{"compound": "Tl₃Ga₉O₂S₁₃", "space_group": "P6̄", "method": "ML-r2SCAN meta-GGA", "elastic constant (C33) [GPa]": 73}
{"compound": "PtCu₂Au₃", "space_group": "C2/m", "method": "ML-r2SCAN meta-GGA", "elastic constant (C33) [GPa]": 223}
{"compound": "Sc₆PTe₅", "space_group": "C2/m", "method": "ML-r2SCAN meta-GGA", "elastic constant (C33) [GPa]": 112}
{"compound": "MnHf4As5", "space_group": "I4/m", "method": "ML-r2SCAN meta-GGA", "elastic constant (C33) [GPa]": 260}
{"compound": "SrCaCF", "space_group": "R3m", "method": "ML-r2SCAN meta-GGA", "elastic constant (C33) [GPa]": 63}
{"compound": "LaIn3Si6Ni10Pd4", "space_group": "Pnma", "method": "ML-r2SCAN meta-GGA", "elastic constant (C33) [GPa]": 243}
{"compound": "Ba₂PdAl₇", "space_group": "P4̄m2", "method": "ML-r2SCAN meta-GGA", "elastic constant (C33) [GPa]": 94}
{"compound": "Tl3P5O14", "space_group": "P31m", "method": "ML-r2SCAN meta-GGA", "elastic constant (C33) [GPa]": 33}
{"compound": "Sr2MgBaO5", "space_group": "P21/c", "method": "ML-r2SCAN+U", "elastic constant (C33) [GPa]": 138}
{"compound": "ZnZrN₂", "space_group": "I4₁/amd", "method": "ML-r2SCAN meta-GGA", "elastic constant (C33) [GPa]": 273}
{"compound": "Li₂BaSnS₄", "space_group": "I4̄2m", "method": "ML-r2SCAN meta-GGA", "elastic constant (C33) [GPa]": 60}
{"compound": "Na₂Co₅Mo₄O₁₆Cl₄", "space_group": "P1̄", "method": "ML-r2SCAN+U", "elastic constant (C33) [GPa]": 90}
{"compound": "Y₂Ir₃Ga", "space_group": "R3̄m", "method": "ML-r2SCAN meta-GGA", "elastic constant (C33) [GPa]": 307}
{"compound": "C8H7IO2Ru", "space_group": "P-1", "method": "ML-r2SCAN meta-GGA", "elastic constant (C33) [GPa]": 20}
{"compound": "SrCaAu₂P₂", "space_group": "P3̄m1", "method": "ML-r2SCAN meta-GGA", "elastic constant (C33) [GPa]": 85}
{"compound": "MgZrPt2Bi2", "space_group": "I-42d", "method": "ML-r2SCAN meta-GGA", "elastic constant (C33) [GPa]": 164}
{"compound": "Zn₂Au₂O₃", "space_group": "P2/c", "method": "ML-r2SCAN meta-GGA", "elastic constant (C33) [GPa]": 200}
{"compound": "Ra₂OI₂", "space_group": "Ibam", "method": "ML-r2SCAN+rVV10", "elastic constant (C33) [GPa]": 49}
{"compound": "Ca₃Ga₂As₄", "space_group": "P2₁2₁2", "method": "ML-r2SCAN meta-GGA", "elastic constant (C33) [GPa]": 92}
{"compound": "RuInSn₂", "space_group": "Cmcm", "method": "ML-r2SCAN meta-GGA", "elastic constant (C33) [GPa]": 169}
{"compound": "BiMnTeO6", "space_group": "P21/c", "method": "ML-r2SCAN+U", "elastic constant (C33) [GPa]": 171}
{"compound": "PtTe₂S₄", "space_group": "Pbam", "method": "ML-r2SCAN+rVV10", "elastic constant (C33) [GPa]": 92}
{"compound": "Mg₂SrGa₂Sb₄", "space_group": "P1̄", "method": "ML-r2SCAN+rVV10", "elastic constant (C33) [GPa]": 68}
{"compound": "Sc₃Cr₂In₃SbS₁₂", "space_group": "Pmmm", "method": "ML-r2SCAN meta-GGA", "elastic constant (C33) [GPa]": 111}
{"compound": "Sr₂AlSn₂", "space_group": "C2/m", "method": "ML-r2SCAN meta-GGA", "elastic constant (C33) [GPa]": 67}
{"compound": "Tl2Cu2BaS4", "space_group": "Ibam", "method": "ML-r2SCAN meta-GGA", "elastic constant (C33) [GPa]": 65}
{"compound": "Sc₃B₃N", "space_group": "P3̄m1", "method": "ML-r2SCAN meta-GGA", "elastic constant (C33) [GPa]": 321}
{"compound": "Zr14Se3S3", "space_group": "Immm", "method": "ML-r2SCAN meta-GGA", "elastic constant (C33) [GPa]": 181}
{"compound": "Zr₃Hg₃Te₄As", "space_group": "Imm2", "method": "ML-r2SCAN+rVV10", "elastic constant (C33) [GPa]": 62}
{"compound": "Mg₃V₂TeO₁₀", "space_group": "P2₁/c", "method": "ML-r2SCAN meta-GGA", "elastic constant (C33) [GPa]": 140}
{"compound": "KRb₃Li₄F₁₆", "space_group": "R3m", "method": "ML-r2SCAN meta-GGA", "elastic constant (C33) [GPa]": 59}
{"compound": "KRbZrSn₂S₅", "space_group": "C2/m", "method": "ML-r2SCAN meta-GGA", "elastic constant (C33) [GPa]": 61}